These calculated values have been blurred a little, so none is exact

approximate HSE06 predicts that a pair made of H in an interstitial position and a C atom occupying a Si lattice site in β-trisilicon tetranitride has a transition level below conduction band (-1/-3) of 1.44 eV.
approximate HSE06 gives a pair made of a N atom occupying a S lattice site and a C atom occupying a S lattice site in 2H-tungsten disulphide [P6_3/mmc, no. 194] (remark: C_S–N_S(-2) has its parts in two layers) a binding energy (positive if they attract) (C_S(-1) + N_S(-1) → C_S–N_S(-2)) of -0.24 eV.
approximate HSE06 gives Au on Si's site in diamond cubic Si [Fd-3m] a transition level above valence band (0/-1) of 0.69 eV.
approximate r2SCAN predicts that P_i migration in cadmium(II) telluride (+1 charge state) (remark: At the highest saddle the closed shell isn't the lowest electronic state) has a migration barrier (in all three dimensions) of 0.61 eV.
approximate HSE06 predicts that a pair made of an Y atom occupying a Sn lattice site and a N atom occupying an O lattice site in α-stannous oxide (remark: N_O–Y_Sn(0) has rearranged away from the named sites) has a binding energy (positive if they attract) (N_O(-1) + Y_Sn(+1) → N_O–Y_Sn(0)) of 0.37 eV.
approximate HSE06 predicts that a pair made of an O self-interstitial and a Ge atom occupying an Al lattice site in alpha-aluminium oxide has a transition level above valence band (-1/-3) of 5.74 eV.
approximate HSE06 gives Ga on Zn's site next to In on Zn's site in wurtzite ZnO [P63mc] a binding energy (positive if they attract) (between neutral defects) of -0.97 eV.
approximate HSE06 gives Ca on Al's site next to Ga on Al's site in wurtzite AlN [P63mc] a binding energy (positive if they attract) (Ca_Al(0) + Ga_Al(0) → Ca_Al–Ga_Al(0)) of -0.04 eV.